an ML model of a dielectric-dependent hybrid + SOC gives the interface of β-Ga₂O₃ with β-(Al₀.₇₅Ga₀.₂₅)₂O₃, (010) orientation, at the in-plane lattice constant of β-Ga₂O₃ (remark: this method failed a lab check) a valence band step from β-Al₁.₅Ga₀.₅O₃ to β-Ga₂O₃ of 0.1 eV.

an ML model of a dielectric-dependent hybrid + SOC gives the interface of β-Al₀.₅In₀.₂₅Ga₁.₂₅O₃ with β-(Al₀.₇₅In₀.₂₅)₂O₃, (001) orientation, at the in-plane lattice constant of β-Al₀.₂₅Ga₁.₇₅O₃ (remark: this method failed a lab check) a valence band step from β-Al₁.₅In₀.₅O₃ to β-Al₀.₅In₀.₂₅Ga₁.₂₅O₃ of 0.3 eV.

an ML model of a dielectric-dependent hybrid + SOC predicts that the interface of K₀.₅Ag₀.₅SbO₃ with lanthanum indate, (001) orientation, at the in-plane lattice constant of LaInO₃ (remark: this method failed a lab check) has a valence band step from LaInO₃ to K₀.₅Ag₀.₅SbO₃ of 0.3 eV.

an ML model of a dielectric-dependent hybrid + SOC gives the interface of potassium tantalate with silver antimonate, (001) orientation, at the in-plane lattice constant of SrHf₀.₅Sn₀.₅O₃ (remark: this method failed a lab check) a valence band step from AgSbO₃ to KTaO₃ of -0.6 eV.

an ML model of a dielectric-dependent hybrid + SOC predicts that the interface of strontium hafnate with Sr₀.₅Pb₀.₅HfO₃, (001) orientation, at the in-plane lattice constant of AgTa₀.₂₅Nb₀.₇₅O₃ (remark: this method failed a lab check) has a valence band step from Sr₀.₅Pb₀.₅HfO₃ to SrHfO₃ of -1.2 eV.

an ML model of a dielectric-dependent hybrid + SOC predicts that the interface of sodium tantalate with potassium niobate, (001) orientation, at the in-plane lattice constant of KTa₀.₂₅Nb₀.₇₅O₃ (remark: this method failed a lab check) has a valence band step from KNbO₃ to NaTaO₃ of -0.2 eV.

an ML model of a dielectric-dependent hybrid + SOC gives Ba0.5Sr0.5Hf0.5Sn0.5O3/LaInO3 on KNbO3(001) (remark: this method failed a lab check) a valence band step from LaInO₃ to Ba₀.₅Sr₀.₅Hf₀.₅Sn₀.₅O₃ of -0.8 eV.

an ML model of a dielectric-dependent hybrid + SOC predicts that β-Al0.75Ga1.25O3/β-Al0.5In0.5GaO3 on β-AlGaO3(−201) (remark: this method failed a lab check) has a valence band step from β-Al₀.₅In₀.₅GaO₃ to β-Al₀.₇₅Ga₁.₂₅O₃ of -0.6 eV.

an ML model of a dielectric-dependent hybrid + SOC gives the interface of PbZr₀.₂₅Sn₀.₇₅O₃ with Ba₀.₅Sr₀.₅Zr₀.₂₅Hf₀.₇₅O₃, (001) orientation, at the in-plane lattice constant of LaScO₃ (remark: this method failed a lab check) a valence band step from Ba₀.₅Sr₀.₅Zr₀.₂₅Hf₀.₇₅O₃ to PbZr₀.₂₅Sn₀.₇₅O₃ of 1.0 eV.

an ML model of a dielectric-dependent hybrid + SOC predicts that the interface of β-Al₀.₂₅In₀.₂₅Ga₁.₅O₃ with β-AlGaO₃, (010) orientation, at the in-plane lattice constant of β-Al₁.₂₅In₀.₂₅Ga₀.₅O₃ (remark: this method failed a lab check) has a valence band step from β-AlGaO₃ to β-Al₀.₂₅In₀.₂₅Ga₁.₅O₃ of 0.0 eV.

an ML model of a dielectric-dependent hybrid + SOC predicts that NaNbO3/SrZrO3 on LaIn0.25Y0.75O3(001) (remark: this method failed a lab check) has a valence band step from SrZrO₃ to NaNbO₃ of 0.8 eV.

an ML model of a dielectric-dependent hybrid + SOC gives the interface of K₀.₅Ag₀.₅NbO₃ with Ba₀.₅Sr₀.₅TiO₃, (001) orientation, at the in-plane lattice constant of SrTiO₃ (remark: this method failed a lab check) a valence band step from Ba₀.₅Sr₀.₅TiO₃ to K₀.₅Ag₀.₅NbO₃ of 0.2 eV.

an ML model of a dielectric-dependent hybrid + SOC gives the interface of K₀.₅Na₀.₅SbO₃ with SrHf₀.₂₅Sn₀.₇₅O₃, (001) orientation, at the in-plane lattice constant of Ba₀.₅Pb₀.₅TiO₃ (remark: this method failed a lab check) a valence band step from SrHf₀.₂₅Sn₀.₇₅O₃ to K₀.₅Na₀.₅SbO₃ of 0.0 eV.

an ML model of a dielectric-dependent hybrid + SOC predicts that the interface of Ca₀.₅Pb₀.₅Zr₀.₂₅Ti₀.₇₅O₃ with calcium stannate, (001) orientation, at the in-plane lattice constant of SrTiO₃ (remark: this method failed a lab check) has a valence band step from CaSnO₃ to Ca₀.₅Pb₀.₅Zr₀.₂₅Ti₀.₇₅O₃ of 2.1 eV.

an ML model of a dielectric-dependent hybrid + SOC gives β-Al1.25In0.25Ga0.5O3/β-In0.25Ga1.75O3 on β-Al0.25In0.5Ga1.25O3(−201) (remark: this method failed a lab check) a valence band step from β-In₀.₂₅Ga₁.₇₅O₃ to β-Al₁.₂₅In₀.₂₅Ga₀.₅O₃ of -0.2 eV.

an ML model of a dielectric-dependent hybrid + SOC predicts that the interface of β-Al₀.₂₅In₀.₂₅Ga₁.₅O₃ with β-(In₀.₁₂₅Ga₀.₈₇₅)₂O₃, (001) orientation, at the in-plane lattice constant of β-Al₀.₅In₀.₂₅Ga₁.₂₅O₃ (remark: this method failed a lab check) has a valence band step from β-In₀.₂₅Ga₁.₇₅O₃ to β-Al₀.₂₅In₀.₂₅Ga₁.₅O₃ of 0.0 eV.